CaCuAl2O4 (space group P-6m2)
functional: ML-r2SCAN meta-GGA
ε<sub>s</sub>: 10.2

tetragonal CaCuO (space group I4/mmm, #139), Cu interstitial, at the defect's most favorable μ limit
functional: ML-r2SCAN with HSE06 band edges
remark: further charges may be stable
formation energy with the Fermi level at midgap: 1.45 eV

hexagonal Mg<sub>3</sub>Mo<sub>6</sub>N<sub>4</sub> (space group P-6m2, #187)
functional: ML-r2SCAN meta-GGA
modulus of rigidity: 111 GPa

amorphous B61Zr16H23 at 2.031 g/cm³
functional: ML-r2SCAN+rVV10
remark: a learned potential made the glass
Young's modulus: 194 GPa

CdSTe (Te content 43.75%)/InGaAs (In content 87.5%) heterostructure, strained to GaSb (001)
functional: ML-HSE06+SOC
remark: this method failed a lab check
VBM of CdS<sub>0.5625</sub>Te<sub>0.4375</sub> relative to In<sub>0.875</sub>Ga<sub>0.125</sub>As: -0.48 eV

orthorhombic Sr<sub>3</sub>CaO<sub>4</sub> (space group Cmmm, #65), F atom occupying an O lattice site
functional: ML-r2SCAN with HSE06 band edges
remark: further charges may be stable
E(0/+1) - E<sub>VBM</sub>: 4.82 eV

Cd8Bi3Sb13 (space group P1), temperature: 300
functional: ML-r2SCAN+rVV10
isotropic average of the lattice thermal conductivity tensor at room temperature without isotopic disorder (phonon Boltzmann equation, r2SCAN meta-GGA): 1.20 W/(m·K)

CdSe/Al0.25Ga0.75As0.4375Sb0.5625 on ZnTe(001)
functional: ML-HSE06+SOC
remark: this method failed a lab check
CBM of Al<sub>0.25</sub>Ga<sub>0.75</sub>As<sub>0.4375</sub>Sb<sub>0.5625</sub> relative to CdSe: 0.60 eV

tetragonal BaTe<sub>3</sub>(001) on top of hexagonal SrCuAs(11-20)
functional: ML-r2SCAN+rVV10 with HSE06 band edges
VBM of BaTe<sub>3</sub> relative to SrCuAs: -1.20 eV

monoclinic Ra<sub>2</sub>SrMoO<sub>6</sub> (space group C2/m, #12)
functional: ML-r2SCAN+U and HSE06
ε<sub>s</sub>: 29.7

CuPd(110) on top of Mg-terminated KMgF<sub>3</sub>(001) (cubic perovskite type)
functional: ML-r2SCAN+rVV10
remark: this method failed a lab check
work of separation: 0.60 J/m^2

triclinic InHfPSe<sub>6</sub> (space group P-1, #2), antisite Hf on the P sublattice
functional: ML-r2SCAN+rVV10 with HSE06 band edges
remark: further charges may be stable
acceptor ionization energy (-1/0): 0.51 eV